However they are worded, all statements below give machine-learned estimates of the named method's results, not calculations or measurements. Some random noise has been added.

Here the bulk-to-interface transfer energy (dopant energy at the best interface site minus that in the semiconductor) for a single H interstitial at the plane of contact between GdSi2 and Si(110) (remark: an idealized interface) is given by surrogate r2SCAN as -1.3 eV.
Entry for HfO2(-111) (baddeleyite structure) covered first with N at an areal density of 5.7 nm^-2 and then with Ni(001) (remark: not checked against measurements): surrogate r2SCAN relaxed separation work (lower of the values for leaving the impurity on the film or on the substrate) = 0.5 J/m².
Applied to the amorphous Tm0.7Al0.3O0.91N0.39/SiGe3(001) interface with interstitial O (remark: an idealized interface; a learned potential made the glass), surrogate r2SCAN gives the bulk-to-interface transfer energy (dopant energy at the best interface site minus that in the semiconductor) as -1.6 eV.
We report the surrogate r2SCAN+rVV10 work of adhesion (energy per area to part the interface into relaxed surfaces, leaving the impurity where the energy is lower) for rock salt-type HfN(110) covered first with 11.0 atoms of O per square nanometre and then with Nb(110) (remark: this method has passed no lab check, and failed one on pairs that react) as 2.8 J/m².
For a system consisting of one O atom in an interstitial position at the interface of Si(001) with an overlayer of amorphous HfSiO4 (remark: an idealized interface; a learned potential made the glass), the surrogate r2SCAN segregation energy (minimum dopant energy over interface sites minus its energy within the semiconductor) is -1.0 eV.
The short answer is that the surrogate HSE06 pair dissociation energy (energy needed to split the neutral pair into isolated neutral defects) for Cr occupying one Cd site with an interstitial O atom as its nearest neighbour in zinc-blende CdTe is 2.65 eV.
Entry for SiGe (F-43m) with a single H atom replacing Si sitting right next to one F atom in place of a host Ge atom: surrogate HSE06 binding energy (separated minus paired, all defects neutral) = 2.6 eV.
Evaluating the neutral-pair binding energy (positive when the pair is more stable than its separate neutral parts) for Co on the Ge sublattice with Mg substituting for Si as its nearest neighbour in SiGe (F-43m) with surrogate HSE06 gives 0.92 eV.
Here the interface segregation energy (lowest-energy interface site minus semiconductor bulk site) for the W_i defect at the interface of YH2 on Si(001) (remark: an idealized interface) is given by surrogate r2SCAN as -2.2 eV.
[surrogate HSE06] The pair binding energy (neutral charge states, negative if unbound) for Ta at a site normally held by Si as a nearest neighbour of a single As atom replacing Si in SiGe, ordered as zinc blende (the real alloy is random) is 0.5 eV.
The value we adopt for the surrogate r2SCAN segregation energy (dopant energy at the best interface site minus that inside the semiconductor) of one Bi atom in place of a host Si atom at the boundary between Si(111) and a film of Al (remark: an idealized interface) is -0.7 eV.
We consider MoS2 (P63/mmc) containing As at a site normally held by S and the Zn interstitial as nearest neighbours, for which the surrogate HSE06 pair binding strength (energy by which the neutral pair lies below its separate neutral constituents) is 1.38 eV.
